According to ML-r²SCAN+rVV10, trigonal BiSb2As3P6 (P3221) has a bulk modulus −V(∂P/∂V) of 24 GPa.

At the ML-DFT-r2SCAN level, orthorhombic MgPd5Au6 intermetallic (Immm) shows a bulk modulus −V(∂P/∂V) of 158 GPa.

According to ML-r²SCAN+rVV10, AsSc6Te5 (C2/m) has a bulk modulus −V(∂P/∂V) of 69 GPa.

According to ML-DFT-r2SCAN, triclinic cadmium gallium mercury selenide (CdGa4HgSe8) (P1) has a bulk modulus −V(∂P/∂V) of 38 GPa.

According to ML-r²SCAN+rVV10, monoclinic cesium mercury bromide (Cs2HgBr4) (P21/m) has a bulk modulus −V(∂P/∂V) of 11 GPa.

At the ML-DFT-r2SCAN level, tetragonal chromium manganese zinc nitride (CrMn2ZnN) (P4/mmm) shows a bulk modulus −V(∂P/∂V) of 128 GPa.

According to ML-DFT-r2SCAN, Al5Co3SiGe3 (P-1) has a bulk modulus −V(∂P/∂V) of 123 GPa.

At the ML-DFT-r2SCAN level, tetragonal Ba2SmCu2NbO8 (I4/mcm) shows a bulk modulus −V(∂P/∂V) of 134 GPa.

At the ML-r²SCAN+rVV10 level, monoclinic Pb7B4S13 (C2/c) shows a bulk modulus −V(∂P/∂V) of 33 GPa.

At the ML-r²SCAN+U level, trigonal ruthenium vanadium tungsten oxide (RuVWO6) (P-31c) shows a bulk modulus −V(∂P/∂V) of 223 GPa.

According to ML-DFT-r2SCAN, orthorhombic strontium gallium niobium oxide (Sr4GaNbO8) (Cmmm) has a bulk modulus −V(∂P/∂V) of 130 GPa.

According to ML-DFT-r2SCAN, tetragonal Ca4Rh intermetallic (I41/amd) has a bulk modulus −V(∂P/∂V) of 26 GPa.

According to ML-DFT-r2SCAN, Zr8In2C3N (P-31m) has a bulk modulus −V(∂P/∂V) of 140 GPa.

According to ML-DFT-r2SCAN, monoclinic Y2Rh3Al9 intermetallic (C2/c) has a bulk modulus −V(∂P/∂V) of 129 GPa.

At the ML-DFT-r2SCAN level, monoclinic Ca4In3Au4 intermetallic (C2/m) shows a bulk modulus −V(∂P/∂V) of 54 GPa.

At the ML-DFT-r2SCAN level, orthorhombic LaAl2ZnAg2Au5 (Cmcm) shows a bulk modulus −V(∂P/∂V) of 107 GPa.

At the ML-DFT-r2SCAN level, monoclinic Sc2Ti3Ga4 intermetallic (P21/c) shows a bulk modulus −V(∂P/∂V) of 101 GPa.

At the ML-DFT-r2SCAN level, tetragonal scandium rhodium germanide (ScRhGe3) (I4mm) shows a bulk modulus −V(∂P/∂V) of 108 GPa.

At the ML-r²SCAN+rVV10 level, tetragonal calcium yttrium arsenide (CaYAs) (P4/nmm) shows a bulk modulus −V(∂P/∂V) of 56 GPa.

At the ML-DFT-r2SCAN level, tetragonal Y4Zn5Pd6Au2 intermetallic (P4/mmm) shows a bulk modulus −V(∂P/∂V) of 113 GPa.

According to ML-DFT-r2SCAN, tetragonal Pd2GaAl intermetallic (P4/mmm) has a bulk modulus −V(∂P/∂V) of 167 GPa.

According to ML-r²SCAN+U, rhombohedral strontium manganese fluoride (SrMnF6) (R-3m) has a bulk modulus −V(∂P/∂V) of 70 GPa.

According to ML-DFT-r2SCAN, hexagonal titanium vanadium sulfide (TiV4S8) (P63/mmc) has a bulk modulus −V(∂P/∂V) of 69 GPa.

According to ML-DFT-r2SCAN, FeCoRu2 (Amm2) has a bulk modulus −V(∂P/∂V) of 235 GPa.